Calculated results with some random noise added

## monoclinic HfO2 (P21/c, no. 14), Lu-on-Hf substitution neighboring a Sr-on-Hf substitution (LuHf–SrHf)
approximate HSE06 results
binding energy (energy released on pairing) for Fermi energy at mid-gap: -0.61 eV